Approximate values from a learned model for known or invented materials.

Crystal & Theory & Remark & Modulus of elasticity [GPa] \\
\hline
amorphous Si64Ni36 oxynitride with 26% N & ML-r²SCAN+rVV10 & a learned potential made the glass & 105 \\
WTiZrB glass (atomic ratio W:Ti:Zr:B = 47:31:6:16) & ML-DFT-r2SCAN & a learned potential made the glass; the modulus is about 15% above a fully relaxed glass's & 170 \\
Bi–Ge–Ca–O glass (21.1 at.% Bi, 12.7 at.% Ge, 4.6 at.% Ca and 61.6 at.% O) & ML-r²SCAN+rVV10 & a learned potential made the glass & 51.7 \\
amorphous Sb42As20Se38 & ML-r²SCAN+rVV10 & a learned potential made the glass & 23.5 \\
amorphous Ir47Zr15Si11B27 & ML-DFT-r2SCAN & a learned potential made the glass; the modulus is about 15% above a fully relaxed glass's & 179 \\
amorphous Zr oxynitride with 42% N & ML-r²SCAN+rVV10 & a learned potential made the glass & 151 \\
GeSiSbS glass (atomic ratio Ge:Si:Sb:S = 15:33:7:45) & ML-r²SCAN+rVV10 & a learned potential made the glass & 31.6 \\
amorphous Si48Ge39Zn13 oxide & ML-r²SCAN+rVV10 & a learned potential made the glass & 55 \\
amorphous Sb42Ge20S38 & ML-r²SCAN+rVV10 & a learned potential made the glass & 28.7 \\
amorphous Se58Ge29Zn13 oxide & ML-r²SCAN+rVV10 & a learned potential made the glass & 42.4 \\
CoN glass (atomic ratio Co:N = 61:39) & ML-DFT-r2SCAN & a learned potential made the glass; the modulus is about 15% above a fully relaxed glass's & 135 \\
SiN:H glass (48 at.% Si, 37 at.% N and 15 at.% H, density 2.864 g/cm³) & ML-r²SCAN+rVV10 & a learned potential made the glass & 203 \\
amorphous P52Si48 oxynitride with 26% N & ML-r²SCAN+rVV10 & a learned potential made the glass & 89 \\
GeTeSe glass (atomic ratio Ge:Te:Se = 31:49:20) & ML-r²SCAN+rVV10 & a learned potential made the glass & 19.8 \\
Ti–Al–Nb–O glass (23.4 at.% Ti, 7.1 at.% Al, 3.4 at.% Nb and 66 at.% O) & ML-r²SCAN+rVV10 & a learned potential made the glass & 126 \\
CoHfZr glass (atomic ratio Co:Hf:Zr = 61:30:9) & ML-DFT-r2SCAN & a learned potential made the glass; the modulus is about 15% above a fully relaxed glass's & 118 \\
Si–P–B–O glass (24.9 at.% Si, 5.6 at.% P, 2.3 at.% B and 67.2 at.% O) & ML-r²SCAN+rVV10 & a learned potential made the glass & 59 \\
La–Te–Al–O glass (23.8 at.% La, 11.3 at.% Te, 2.6 at.% Al and 62.3 at.% O) & ML-r²SCAN+rVV10 & a learned potential made the glass & 62 \\
Si–Ba–O–N glass (25.6 at.% Si, 16.4 at.% Ba, 38.9 at.% O and 19.1 at.% N) & ML-r²SCAN+rVV10 & a learned potential made the glass & 70 \\
Ti–Te–Ga–O glass (18.2 at.% Ti, 10.3 at.% Te, 5.8 at.% Ga and 65.7 at.% O) & ML-r²SCAN+rVV10 & a learned potential made the glass & 80 \\
amorphous Nb49N43La8 at 1.590 g/cm³ & ML-r²SCAN+rVV10 & a learned potential made the glass & 122 \\
amorphous Al81Zr19 oxide & ML-r²SCAN+rVV10 & a learned potential made the glass & 154 \\
amorphous Ge26Nb32Se42 & ML-r²SCAN+rVV10 & a learned potential made the glass & 59 \\
AlO glass (atomic ratio Al:O = 88:12, density 2.376 g/cm³) & ML-r²SCAN+rVV10 & a learned potential made the glass & 107 \\